These calculated values have been blurred a little, so none is exact.

Approximate HSE06 predicts the migration barrier (in all three dimensions) for Au_i diffusion in garnet YAG (Ia-3d, 1- charge state) (remark: r2SCAN's barrier changed by +0.37 eV from the smaller supercell to the larger, so it may not be converged in the cell's size; In r2SCAN a form with the displaced host atom further from the guest, or the host further rearranged, lies up to 0.9 eV below the lowest compact form) to be about 1.0 eV.
According to approximate r2SCAN+rVV10 with HSE06 band edges, the valence offset (film less substrate) for orthorhombic YCuS2(100) on top of chalcopyrite AgAlTe2(103) equals -1.0 eV.
Turning to the Hf–vacancy complex (Hf_Al–V_Al) in θ-alumina, the approximate r2SCAN transition level above valence band (-1/-2) amounts to about 1.30 eV.
Approximate r2SCAN predicts the partition energy (inside Si0.5Ge0.5 less inside Ge) for Si0.5Ge0.5 on Ge(001) with a substitutional Pb impurity (Ge or Si site) at the interface (1.55×10¹⁴/cm²) (remark: the alloy is an ordered stand-in) to be about 0.0 eV.
This section concerns the Mg-on-Ga or Mg-on-In substitutional defect at the interface of In0.25Ga0.75N on (0001) GaN (2.85×10¹⁴/cm²), whose partition energy (inside In0.25Ga0.75N less inside GaN) in approximate HSE06 is about -0.1 eV.
Our approximate r2SCAN (VASP, relaxed) estimate of the segregation energy from the bulk for substitutional B on Si site 2 (3 Ge and 1 Si neighbors) in layer 4 of the a-Ti0.50(Si,Ge)0.50/Si0.5Ge0.5 interface (sample 2) is about -0.4 eV.
For the Zn0.8125Mg0.1875Se/Hg0.25Mg0.75S heterojunction on a (001) Zn0.8125Mg0.1875Se substrate, the approximate HSE06+SOC hole barrier from the first layer into the second is 0.65 eV.
According to approximate HSE06+SOC, the electron barrier from the first layer into the second for the In0.625Al0.0625Ga0.3125P/InP heterojunction on a (001) InP substrate equals about -0.18 eV.
For the hole barrier for cubic RbCl(100) covered by orthorhombic IrSi(101) (remark: this method failed a lab check: a barrier's change between two metals on one substrate), the approximate r2SCAN+rVV10 with HSE06 band edges value is about 2.88 eV.
